ML estimates (not simulated directly)

monoclinic Ni₃Ga₈TeO₁₈ (space group Pc)
functional: ML-r²SCAN+U
FM stabilisation energy against the most favourable competing order: -7 meV per magnetic atom

cubic Hf₂FeIn₉ (space group Pn3̄)
functional: ML-r2SCAN
FM stabilisation energy against the most favourable competing order: -35 meV per magnetic atom

cubic ZnMnFe₄O₈ (space group F4̄3m)
functional: ML-r²SCAN+U
FM stabilisation energy against the most favourable competing order: -80 meV per magnetic atom

Gd3GaBa (space group Pm-3m)
functional: ML-r2SCAN
FM stabilisation energy against the most favourable competing order: -9 meV per magnetic atom